Properties predicted by machine learning:

a-Ta₀.₅₁Si₀.₃₇Bi₀.₁₂O₂.₁₉ by ML-r2SCAN+rVV10 (remark: a learned potential made the glass) -> density 5.77 g/cm³
amorphous Ge56Te29Se15 by ML-r2SCAN+rVV10 (remark: a learned potential made the glass) -> density 5.29 g/cm³
amorphous silicon barium yttrium oxynitride (Si₀.₅₆Ba₀.₃₆Y₀.₀₈O₀.₄₉₂N₀.₇₃₈) by ML-r2SCAN+rVV10 (remark: a learned potential made the glass) -> density 4.30 g/cm³
amorphous hafnium aluminum oxynitride (Al/(Hf+Al) = 0.29, N/(N+O) = 0.16) by ML-r2SCAN+rVV10 (remark: a learned potential made the glass) -> density 8.25 g/cm³